{"compound": "Sc3Pd3Zn2Ba", "space_group": "P-62m", "method": "ML-r2SCAN", "universal anisotropy index": 0.6}
{"compound": "FeAl3Na2Cs2O8", "space_group": "P1, no. 1", "method": "ML-r2SCAN+U", "universal anisotropy index": 0.7}